{"formula": "HfLiCu", "sg": "No. 129", "case": "(001) face", "xc": "ML-RPBE", "adsorption energy of H by RPBE [eV]": -0.31}
{"formula": "Co2Al9", "sg": "No. 14", "case": "(111) face", "xc": "an ML model of the study of adsorption in HSE06+D4 (starting from r2SCAN's structures)", "adsorption energy of Cl by HSE06+D4 [eV]": -2.05}
{"formula": "Ti3Au", "sg": "No. 63", "case": "(010) face", "xc": "an ML model of the study of adsorption in HSE06 (starting from r2SCAN's structures)", "adsorption energy of O by HSE06 [eV]": -3.38}
{"formula": "CsAcCdTe3", "sg": "No. 63", "case": "(100) face", "xc": "an ML model of the study of adsorption in HSE06 (starting from r2SCAN's structures)", "adsorption energy of CH3 by HSE06 [eV]": 1.72}
{"formula": "ZrTaCo2", "sg": "Cmcm", "case": "(010) surface", "xc": "ML-RPBE", "adsorption energy of OH by RPBE [eV]": -1.62}
{"formula": "Ca3PbH2", "sg": "No. 63", "case": "(010) face", "xc": "ML-r²SCAN", "adsorption energy of H by r2SCAN [eV]": -0.07}
{"formula": "BiTa7V7ReO40", "sg": "No. 1", "case": "(01-1) face", "xc": "ML-r²SCAN", "adsorption energy of H2O by r2SCAN [eV]": -1.28}
{"formula": "Sr2Ta5Mo3N12", "sg": "Imm2", "case": "(110) surface", "xc": "an ML model of the study of adsorption in HSE06+D4 (starting from r2SCAN's structures)", "adsorption energy of O by HSE06+D4 [eV]": -1.66}
{"formula": "HgPoO3", "sg": "P21/m", "case": "(20-1) surface", "xc": "an ML model of the study of adsorption in HSE06 (starting from r2SCAN's structures)", "adsorption energy of OH by HSE06 [eV]": 2.13}
{"formula": "DyScSb", "sg": "P4/nmm", "case": "(001) surface", "xc": "ML-RPBE", "adsorption energy of Cl by RPBE [eV]": -2.45}
{"formula": "Co3Be2P2", "sg": "No. 160", "case": "(11-20) face", "xc": "an ML model of the study of adsorption in HSE06 (starting from r2SCAN's structures)", "adsorption energy of OH by HSE06 [eV]": -1.08}
{"formula": "Mn2GaO4", "sg": "Imma", "case": "(101) surface", "xc": "ML-RPBE", "adsorption energy of O by RPBE [eV]": 1.12}
{"formula": "In2Hf2Nb2N3", "sg": "No. 164", "case": "(0001) face", "xc": "an ML model of the study of adsorption in HSE06+D4 (starting from r2SCAN's structures)", "adsorption energy of OH by HSE06+D4 [eV]": -0.15}
{"formula": "ScTa3N4", "sg": "No. 164", "case": "(0001) face", "xc": "an ML model of the study of adsorption in HSE06 (starting from r2SCAN's structures)", "adsorption energy of O by HSE06 [eV]": -1.64}
{"formula": "FeIr2Ga2Pd2", "sg": "No. 166", "case": "(02-21) face", "xc": "ML-RPBE", "adsorption energy of H by RPBE [eV]": -0.46}
{"formula": "NiCuGa2", "sg": "No. 26", "case": "(110) face", "xc": "ML-r²SCAN", "adsorption energy of F by r2SCAN [eV]": -0.73}